Machine-learning estimates, not calculations

We ran surrogate r²SCAN+rVV10 on HoHg(110) [Pm-3m] on a titanium(III) oxide (0001) [R-3c] substrate and found that its work of separation is 2.46 J/m².
When aluminum(100) [Fm-3m] on a gold(110) [Fm-3m] substrate is calculated with surrogate r²SCAN+rVV10, the work of separation is 2.81 J/m².
When NbRu(110) [P4/mmm] on a tantalum tetratelluride (100) [P4/mcc] substrate is calculated with surrogate r²SCAN+rVV10, the work of separation is 2.01 J/m².
We ran surrogate r²SCAN+rVV10 on Al3Sc(111) on MgTiO3(0001) (ilmenite structure) (remark: this method failed a lab check: a work of adhesion's change between two substrates) and found that its work of separation is 0.97 J/m².
When the interface between rhodium(001) and tantalum hemicarbide (0001) (anti-CdI2 type) is calculated with surrogate r²SCAN+rVV10 (remark: this method has passed no lab check, and failed one on pairs that react), the work of separation is 6.83 J/m².
We ran surrogate r²SCAN+rVV10 on Pnnm CuSe2(010) on P2/c ScNbO4(010) (remark: this method failed a lab check: work of separation) and found that its work of separation is 0.44 J/m².
When VRh₃(110) [Pm-3m] on an yttrium dodecaboride (110) [Fm-3m] substrate is calculated with surrogate r²SCAN+rVV10, the work of separation is 4.99 J/m².
When P63/mmc Nd(0001) on Pm-3m MgAu(110) is calculated with surrogate r²SCAN+rVV10, the work of separation is 2.08 J/m².
When platinum(111) [Fm-3m] on a germanium dioxide (100) [P4₂/mnm] substrate is calculated with surrogate r²SCAN+rVV10 (remark: this method failed a lab check: work of separation), the work of separation is 0.69 J/m².
We ran surrogate r²SCAN+rVV10 on Ba₂Nb₅O₉(001) [P4/mmm] on a Ru₄Si₃(001) [Pnma] substrate and found that its work of separation is 1.64 J/m².
We ran surrogate r²SCAN+rVV10 on R-3m RbLaO2(0001) on P-3m1 SrMg2N2(0001) and found that its work of separation is 0.26 J/m².
We ran surrogate r²SCAN+rVV10 on HfW₂(110) [Fd-3m] on a TlErS₂(0001) [R-3m] substrate (remark: this method failed a lab check: work of separation) and found that its work of separation is 1.54 J/m².
When Ir₃Si(101) [I4/mcm] on a Sr₂PdO₃(001) [Immm] substrate is calculated with surrogate r²SCAN+rVV10 (remark: this method failed a lab check: work of separation), the work of separation is 0.94 J/m².
We ran surrogate r²SCAN+rVV10 on barium sulfide (100) [Fm-3m] on a dicopper tin trisulfide (010) [Cc] substrate and found that its work of separation is 0.62 J/m².
When yttrium disilicide (10-11) [P6/mmm] on a nickel nitride (0001) [P6₃22] substrate is calculated with surrogate r²SCAN+rVV10, the work of separation is 3.54 J/m².
When beryllium(0001) [P6₃/mmc] on a tantalum monoboride (010) [Cmcm] substrate is calculated with surrogate r²SCAN+rVV10, the work of separation is 4.43 J/m².